Properties predicted by machine learning for known or invented materials

When WSi2P4 [R3m, no. 160] is calculated with ML-DFT (r2SCAN), the shear modulus is 30.5 GPa.